Compound & Space group & Functional & Width of the photon-energy range with hyperbolic dispersion [eV] \\
\hline
Re3ZnN6 & P63/mcm, No. 193 & ML-r²SCAN & 0.020 \\